These calculated values have been blurred a little, so none is exact

- α-quartz SiO2 in P3221, Ge on Si's site next to interstitial F: approximate HSE06 (remark: Ge_Si–F_i can rearrange into a lower defect; F_i can rearrange into a lower defect) binding energy of the complex for Ge_Si⁰ + Fᵢ⁰ ⇌ (Ge_Si-Fᵢ)⁰ (energy cost of separating the pair) -0.04 eV